compound	theory	remark	n(633 nm)
amorphous H16O11Si73 (mass density 1.844 g cm⁻³)	ML-r2SCAN with HSE06's shift	a learned potential made the glass; this method failed a lab check	3.23
amorphous In0.59Ga0.27Sr0.14O1.43	ML-r2SCAN with HSE06's shift	a learned potential made the glass; this method failed a lab check	2.020
amorphous Cr13N33Pb54 (mass density 2.666 g cm⁻³)	ML-r2SCAN with HSE06's shift	a learned potential made the glass; this method failed a lab check	2.96
amorphous In0.79Sn0.14Zn0.07O1.535	ML-r2SCAN with HSE06's shift	a learned potential made the glass; this method failed a lab check	2.144